# Output of a DFT surrogate for possibly hypothetical materials

| Formula | Method | Remark | Electron barrier [eV] |
|---|---|---|---|
| VNi₂/Ge (111) contact | ML-r2SCAN with HSE06 band edges | this method failed a lab check | 0.60 |
| TaRu on 4H-SiC(000-1) | ML-r2SCAN with HSE06 band edges | this method failed a lab check | 1.18 |